Estimated by a model fitted to DFT

According to surrogate r²SCAN+rVV10, a NbRh3(110)/SiS2(010) stack (remark: this method failed a lab check: work of separation) has a work of separation per unit area of 1.73 J m-2.

At the surrogate r²SCAN+rVV10 level, a Hf5Ge3(0001)/YbHg(111) stack shows a work of separation per unit area of 2.28 J m-2.

According to surrogate r²SCAN+rVV10, a FePd(001)/tetragonal YSi2(001) stack has a work of separation per unit area of 4.56 J m-2.

At the surrogate r²SCAN+rVV10 level, a HgCdTe2(100) [zincblende (110)]/Sm2O2Se(01-11) stack shows a work of separation per unit area of 0.31 J m-2.

At the surrogate r²SCAN+rVV10 level, a ScPt(110)/PdSb2(100) stack shows a work of separation per unit area of 1.99 J m-2.

At the surrogate r²SCAN+rVV10 level, Pm-3m PdCu3(111) on Fm-3m Cu(110) shows a work of separation per unit area of 3.15 J m-2.

At the surrogate r²SCAN+rVV10 level, a BiI3(0001)/AlP(111)A stack shows a work of separation per unit area of 0.75 J m-2.

At the surrogate r²SCAN+rVV10 level, an YAg(110)/Y2C(0001) stack shows a work of separation per unit area of 1.81 J m-2.

According to surrogate r²SCAN+rVV10, a CoB(110)/Zr3Te(110) stack has a work of separation per unit area of 5.22 J m-2.

According to surrogate r²SCAN+rVV10, an Au(110)/MnGa(001) stack has a work of separation per unit area of 3.55 J m-2.

At the surrogate r²SCAN+rVV10 level, a Hf3Si2(100)/PtSi(011) stack shows a work of separation per unit area of 3.55 J m-2.

At the surrogate r²SCAN+rVV10 level, a Ti5Si3(10-11)/MnPt(110) stack shows a work of separation per unit area of 3.8 J m-2.

According to surrogate r²SCAN+rVV10, Pm-3m TiTc(110) on R-3m PtCoO2(01-12) has a work of separation per unit area of 3.84 J m-2.

According to surrogate r²SCAN+rVV10, Pnnm InS(101) on Fm-3m ZrO2(111) has a work of separation per unit area of 0.75 J m-2.

At the surrogate r²SCAN+rVV10 level, Pnma Ca2Si(011) on F-43m LiAlGe(110) shows a work of separation per unit area of 1.09 J m-2.

According to surrogate r²SCAN+rVV10, Pm-3m TiRu(100) on Fd-3m LaRu2(110) has a work of separation per unit area of 4.69 J m-2.